{"formula": "Ag₂BiAsS₄", "sg": "Imma", "xc": "ML-r²SCAN", "hole effective mass [mₑ]": 0.3}
{"formula": "SnO₂-SiO₂ glass (molar ratio 75:25)", "xc": "ML-r²SCAN", "remark": "a learned potential made the glass", "ε(0)": 12}
{"formula": "potassium monouranate", "sg": "I4/mmm", "case": "vanadium replacing U", "xc": "ML-r2SCAN with HSE06 band edges", "remark": "further charges may be stable", "acceptor level (0/−) above E_v [eV]": 1.7}
{"formula": "ZrThPd6", "sg": "P4/mmm", "xc": "ML-r²SCAN", "elastic shear modulus [GPa]": 72}